Output of a DFT surrogate for possibly hypothetical materials

ZnAlGeN3 (P21) / ML-HSE / predicted electronic band gap 4.04 eV
SnInAcF$_8$ (P2$_1$/c) / ML-HSE / predicted electronic band gap 4.60 eV
RbGeClF$_2$ (P2$_1$/m) / ML-HSE / predicted electronic band gap 4.82 eV
CsPbI2Br (P4/mmm) / ML-HSE / predicted electronic band gap 1.59 eV